## Os3ZnAlGe3 in P-4
ML-HSE results
predicted band-gap energy: 0.56 eV

## Zr–Ni–B glass (64 at.% Zr, 13 at.% Ni and 23 at.% B)
ML-r²SCAN results
remark: a learned potential made the glass; the modulus is about 15% above a fully relaxed glass's
Young's modulus: 98 GPa

## Y2Tm3GaGe2O13 in Amm2, #38, oxygen vacancy migration, ion charge: -2, path: the easiest
ML-HSE06 on a learned potential's paths results
diffusion barrier: 0.70 eV

## Cs7Mg3 in P-3m1, #164, (01-13) face
ML-GGA-PBEsol results
specific surface energy: 0.10 J m⁻²

## iron monostannide (FeSn) in R-3m, #166, (10-14) face
ML-RPBE results
RPBE adsorption energy of OOH: 3.17 eV

## Na3V2Hg3PdRh in R-3
ML-r²SCAN results
ω_p: 2.09 eV

## AlAs1−xPx (x = 0.625)/GaAs1−xSbx (x = 0.25) interface on GaP(001)
ML-HSE06 with spin–orbit coupling results
remark: this method failed a lab check
conduction band step from AlAs0.375P0.625 to GaAs0.75Sb0.25: 0.38 eV

## amorphous Ga–Si–Te (6 at.% Ga, 21 at.% Si and 73 at.% Te)
ML-HSE results
remark: a learned potential made the glass
predicted E_g (without band tails): 1.58 eV

## KTa0.5Nb0.5O3/BaTiO3 on Sr0.5Pb0.5SnO3(001)
an ML model of a dielectric-dependent hybrid with spin–orbit coupling results
remark: this method failed a lab check
valence band step from BaTiO3 to KTa0.5Nb0.5O3: -0.15 eV

## amorphous K0.47Te0.41P0.12Ox
ML-r2SCAN+rVV10 results
remark: a learned potential made the glass
E_form: -1.78 eV atom⁻¹

## F-43m AlP(100) on P2/c ScTaO4(010)
ML-r2SCAN+rVV10 results
remark: this method failed a lab check
ideal work of separation: 1.36 J m⁻²

## interface between Na(110) and MgGa2O4(001)
ML-r2SCAN+rVV10 with HSE06 band edges results
electron barrier height: 0.37 eV

## wolfram (W) in Im-3m, #229, dilute B dopant
ML-r²SCAN results
solution energy relative to the elemental solute: 1.01 eV

## Ca4Nb3NiH15 in P2
ML-r²SCAN results
predicted band-gap energy: 0.28 eV

## CdSe1−xTex (x = 0.125)/InAs interface on GaAs(001)
ML-HSE06 with spin–orbit coupling results
remark: this method failed a lab check
valence band step from InAs to CdSe0.875Te0.125: -0.63 eV

## ZnTe/InxGa1−xSb (x = 0.1875) interface on In0.75Al0.25As(001)
ML-HSE06 with spin–orbit coupling results
remark: this method failed a lab check
conduction band step from ZnTe to In0.1875Ga0.8125Sb: -0.65 eV